Machine-learning estimates, not calculations

tungstenite (WS2) [#194], W-site Li neighboring S-site Cl (Li(W)–Cl(S)) / surrogate DFT-HSE06 (remark: shallow levels aren't counted) / E(0/-1) - E_VBM: 0.34 eV
alpha-quartz GeO2 [P3121], Al on Ge's site next to W on Ge's site / ML-estimated DFT-HSE06 (remark: shallow levels aren't counted) / E(0/-1) - E_VBM: 4.32 eV
zircon (ZrSiO4), Si-site Mn neighboring Zr-site Mg (Mn(Si)–Mg(Zr)) / surrogate DFT-HSE06 (remark: shallow levels aren't counted) / E(0/-1) - E_VBM: 1.21 eV
orthorhombic Si2N2O [#36], Cl in an interstitial position neighboring Si-site Ca (Cl(i)–Ca(Si)) / surrogate DFT-HSE06 (remark: shallow levels aren't counted) / E(+1/0) - E_VBM: 1.03 eV